formula, symmetry, theory, remark, result
W0.67Al0.33O0.56N1.3 glass, -, ML-r²SCAN with HSE06's shift, a learned potential made the glass; this method failed a lab check, RI at 633 nm 2.435
Mg2CdBiSbN2, R-3, ML-r²SCAN+rVV10, -, imaginary part of the interband dielectric function at 1.25 eV 8.1
tetragonal Co2Si3, P-4c2, ML-r²SCAN, -, spontaneous magnetization 0.066 T
triclinic K5H16LaN2O4, P-1, ML-r²SCAN+rVV10, -, ΔE(VB1–VB2) 0.005 eV